Neither calculated nor measured, every value below is a machine-learned model's estimate of what the named method would find. Some random noise has been added.

With the surrogate HSE06 functional, the pair binding strength (energy by which the neutral pair lies below its separate neutral constituents) for a complex of the Co_i defect and Ru at an interstitial site at nearest-neighbour separation in AlN works out to 1.14 eV.
The impurity-modified work of separation that surrogate r2SCAN assigns to CoAl(110) in contact with Co-ended FeSi-type CoSi(111) across an interface containing 1.2e15 atoms/cm² of B (remark: not checked against measurements) is 2.4 J/m2.
The surrogate r2SCAN functional places the dopant segregation energy for interstitial Pd at the interface of SiGe(110) with an overlayer of Pt (remark: an idealized interface) at about -1.97 eV.
What does surrogate HSE06 give for the binding energy (neutral pair relative to its separate neutral parts, positive if bound) of an extra O atom between lattice sites directly beside interstitial B in SiGe (F-43m)? 1.4 eV.
For the segregation energy per atom (most stable interface position minus a position inside the semiconductor) of one N atom in place of a host Si atom sitting between the amorphous Y0.8Sr0.2O1.4 film and the Si(001) surface (remark: an idealized interface; a learned potential made the glass), surrogate r2SCAN yields -1.47 eV.
According to surrogate HSE06, the binding energy for Ba occupying one Si site paired with Cr substituting for Si at nearest-neighbour distance in SiC (F-43m) (remark: all defects neutral) equals 1.2 eV.
The short answer is that the surrogate HSE06 pairwise binding energy for the nearest-neighbour configuration of Br at a site normally held by Si and Be occupying one Ge site in SiGe, ordered as zinc blende (the real alloy is random) (remark: all defects neutral) is 2.4 eV.
Next is an interstitial S atom paired with Co occupying one Ge site at nearest-neighbour distance in SiGe, where surrogate HSE06 puts the binding energy (energy released when two neutral defects form a neutral pair) at 1.30 eV.
Note that the surrogate r2SCAN+rVV10 relaxed film-substrate work of separation for the Au(001)-on-Hf-ended SrHfO3(101) (orthorhombic perovskite structure) interface carrying 6.0e14 atoms/cm² of F (remark: this method failed a lab check: a work of adhesion's change between two substrates) is 1.7 J/m².
Here the binding energy (cost of moving the two defects far apart, all species neutral) for Pt at a site normally held by Al and Zr at an interstitial site on neighbouring sites in wurtzite AlN is given by surrogate HSE06 as 5.0 eV.
Note that the surrogate r2SCAN interface segregation energy (lowest-energy interface site minus semiconductor bulk site) for one Li atom in an interstitial position in the interfacial region of HfB2/Si(001) (remark: an idealized interface) is -0.50 eV.
The predicted binding energy of the added interstitial for a single B interstitial bound to a cluster of one Se substituted next to a vacancy in germanium (remark: all defects neutral), using surrogate HSE06, is 4.4 eV.
At the surrogate r2SCAN level, the interfacial segregation energy (energy at the preferred interface site, taking the semiconductor interior as zero) for Sb at a site normally held by Si at the plane of contact between ZrMo2 (relaxed from COD 1522745) and SiGe(001) (remark: an idealized interface) is about -0.97 eV.
